To the reader: each result here is what a machine-learned model estimates the named functional would give, not a calculation or measurement. Some random noise has been added.

The predicted relaxed separation energy per unit area for an overlayer of Rh(001) on polar orthorhombic hafnia-type ZrO2(100) with an amount of O equivalent to 0.38 ML at the buried interface (remark: this method failed a lab check: a work of adhesion's change between two substrates), using surrogate r2SCAN+rVV10, is 1.99 J/m².
System: θ-Al2O3 containing one Na atom in an interstitial position and a single Cu interstitial as nearest neighbours; functional: surrogate HSE06; binding energy (neutral pair relative to its separate neutral parts, positive if bound): 0.68 eV.
With exchange and correlation described by surrogate HSE06, the defect binding energy (pair and separate parts all uncharged, positive means bound) for a single Pt atom replacing Ti and one Cr atom in an interstitial position on neighbouring sites in anatase TiO2 is 3.4 eV.
When the 1NN complex of an extra Ni atom between lattice sites with Zr occupying one Mg site in rock-salt MgO is treated with surrogate HSE06, the neutral binding energy (referenced to the two isolated neutral defects, positive if pairing is favoured) is 1.8 eV.
Note that the surrogate r2SCAN relaxed adhesion energy (work per area to split the interface, minimized over which surface keeps the impurity) for Pb(001) deposited over 10.2 atoms/nm² of Si on ζ-Fe2N-type Mo2C(101) (remark: not checked against measurements) is 0.8 J/m2.
Within surrogate HSE06, the pairing energy (isolated neutral defects minus neutral pair, positive if bound) for the Zn_i defect as a nearest neighbour of In on a host lattice site in Ge (Fd-3m) comes to 1.22 eV.
Applied to substitutional Li on the W site and Li at a site normally held by W side by side in monolayer WSe2, surrogate HSE06 gives the binding energy (separated minus paired, all defects neutral) as about 0.5 eV.
With exchange and correlation described by surrogate r2SCAN, the relaxed film-substrate work of separation for Hf(0001) on polar orthorhombic hafnia-type ZrO2(210) with a sheet density of 5.2e14 C atoms per cm² between them (remark: not checked against measurements) is 1.5 J/m².
Here the pair binding energy (neutral charge states, negative if unbound) for the Zn vacancy and Sb occupying one Zn site in adjacent positions in the ZnSe (F-43m) lattice is given by surrogate HSE06 as 3.3 eV.
If surrogate r2SCAN is used for Mo(110) on LaScO3(100) (orthorhombic perovskite structure) with S at 3.3 atoms per nm² between them (remark: not checked against measurements), the resulting relaxed film-substrate work of separation is 0.8 J/m².
Modelling a single Sr atom replacing Si and Ni occupying one Si site on neighbouring sites in 3C-SiC with surrogate HSE06, one finds that the complex binding energy (sum of the two neutral formation energies minus that of the neutral pair) is 1.01 eV.
The association energy (energy released on pairing, with all species neutral) that surrogate HSE06 assigns to S substituting for O immediately neighbouring the V_O defect in SrTiO3 (I4/mcm) is about 0.8 eV.
For substitutional Bi on the Si site at the plane of contact between PdSn3 (relaxed from COD 1536193) and Si(001) (remark: an idealized interface), the surrogate r2SCAN energy of segregation (dopant at the optimal interface site minus dopant in the semiconductor) is about -1.7 eV.
For a system consisting of the Cr interstitial at the boundary between Si(001) and a film of PtZn (relaxed from COD 1522602) (remark: an idealized interface), the surrogate r2SCAN interface segregation energy is -1.72 eV.
For a pair of adjacent defects in rutile SnO2 comprising one Pd atom in place of a host Sn atom and the Ga_Sn substitutional defect, the surrogate HSE06 pair dissociation energy (energy needed to split the neutral pair into isolated neutral defects) is 0.08 eV.
According to surrogate HSE06, the stepwise interstitial binding energy for a single SiV defect in germanium with an extra Nb atom between lattice sites attached (remark: all defects neutral) equals about 4.0 eV.
Going by surrogate HSE06, the pair dissociation energy (energy needed to split the neutral pair into isolated neutral defects) for Cl at a site normally held by O paired with the Sc interstitial at nearest-neighbour distance in Si2N2O should be -0.3 eV.
